Approximate values from a learned model for known or invented materials.

When vanadium diselenide/tin disulfide monolayer is calculated with ML-r2SCAN+rVV10, the Wad (unrelaxed) is 0.24 J m⁻².

When yttrium(0001)/MoSSe monolayer (S side down) is calculated with ML-r2SCAN+rVV10, the Wad (unrelaxed) is 2.52 J m⁻².

When zirconium silicon selenide/zirconium trisulfide monolayer is calculated with ML-r2SCAN+rVV10, the Wad (unrelaxed) is 0.30 J m⁻².

We ran ML-r2SCAN+rVV10 on CuZn(110)/zirconium diselenide monolayer and found that its Wad (unrelaxed) is 0.69 J m⁻².

When bismuth(0001)/zirconium trisulfide monolayer is calculated with ML-r2SCAN+rVV10, the Wad (unrelaxed) is 0.31 J m⁻².

We ran ML-r2SCAN+rVV10 on scandium(10-10)/tin monosulfide monolayer and found that its Wad (unrelaxed) is 4.75 J m⁻².

When monolayer PdSe2 on As(01-12) is calculated with ML-r2SCAN+rVV10, the Wad (unrelaxed) is 0.35 J m⁻².

We ran ML-r2SCAN+rVV10 on 1T-TaSe2/bismuth selenide monolayer and found that its Wad (unrelaxed) is 0.26 J m⁻².

When gold(110)/bismuth oxychloride monolayer is calculated with ML-r2SCAN+rVV10, the Wad (unrelaxed) is 0.44 J m⁻².

We ran ML-r2SCAN+rVV10 on rhodium ditelluride/palladium disulfide monolayer and found that its Wad (unrelaxed) is 0.32 J m⁻².

We ran ML-r2SCAN+rVV10 on monolayer HfSe2 on NiTe2 and found that its Wad (unrelaxed) is 0.28 J m⁻².

We ran ML-r2SCAN+rVV10 on zirconium carbide (100)/zirconium triselenide monolayer and found that its Wad (unrelaxed) is 1.00 J m⁻².

We ran ML-r2SCAN+rVV10 on monolayer MoSe2 on Ni(110) and found that its Wad (unrelaxed) is 1.42 J m⁻².

We ran ML-r2SCAN+rVV10 on ruthenium aluminide (110)/zirconium nitride chloride monolayer and found that its Wad (unrelaxed) is 0.37 J m⁻².

When tantalum disulfide/molybdenum diselenide monolayer is calculated with ML-r2SCAN+rVV10, the Wad (unrelaxed) is 0.35 J m⁻².

When arsenic(0001)/bismuth oxybromide monolayer is calculated with ML-r2SCAN+rVV10, the Wad (unrelaxed) is 0.24 J m⁻².

When zirconium silicon telluride/zirconium diselenide monolayer is calculated with ML-r2SCAN+rVV10, the Wad (unrelaxed) is 0.27 J m⁻².

When monolayer Bi2Te3 on Ir(110) is calculated with ML-r2SCAN+rVV10, the Wad (unrelaxed) is 3.15 J m⁻².

We ran ML-r2SCAN+rVV10 on rhodium(110)/bismuth oxychloride monolayer and found that its Wad (unrelaxed) is 0.87 J m⁻².

When monolayer Bi2Se3 on Mo(110) is calculated with ML-r2SCAN+rVV10, the Wad (unrelaxed) is 4.78 J m⁻².

When arsenic(01-12)/germanium selenide monolayer is calculated with ML-r2SCAN+rVV10, the Wad (unrelaxed) is 0.43 J m⁻².

We ran ML-r2SCAN+rVV10 on nickel disilicide (110)/germanium selenide monolayer and found that its Wad (unrelaxed) is 0.72 J m⁻².

We ran ML-r2SCAN+rVV10 on copper(110)/tungsten disulfide monolayer and found that its Wad (unrelaxed) is 0.97 J m⁻².

We ran ML-r2SCAN+rVV10 on monolayer SnS on Cd(0001) and found that its Wad (unrelaxed) is 0.52 J m⁻².

We ran ML-r2SCAN+rVV10 on monolayer PbI2 on Ru(10-11) and found that its Wad (unrelaxed) is 1.14 J m⁻².

When monolayer α-In2Se3 (octahedral In down) on IrO2(110) is calculated with ML-r2SCAN+rVV10, the Wad (unrelaxed) is 0.96 J m⁻².

We ran ML-r2SCAN+rVV10 on iridium oxide (110)/bismuth oxybromide monolayer and found that its Wad (unrelaxed) is 0.74 J m⁻².

When osmium(0001)/bismuth selenide monolayer is calculated with ML-r2SCAN+rVV10, the Wad (unrelaxed) is 2.55 J m⁻².

When niobium(110)/α-In2Se3 monolayer (tetrahedral indium down) is calculated with ML-r2SCAN+rVV10, the Wad (unrelaxed) is 5.50 J m⁻².

We ran ML-r2SCAN+rVV10 on monolayer TiS3 on Sn(100) and found that its Wad (unrelaxed) is 0.43 J m⁻².

We ran ML-r2SCAN+rVV10 on monolayer PtSe2 on Ag(100) and found that its Wad (unrelaxed) is 0.91 J m⁻².

We ran ML-r2SCAN+rVV10 on monolayer Bi2Se3 on TaC(100) and found that its Wad (unrelaxed) is 0.73 J m⁻².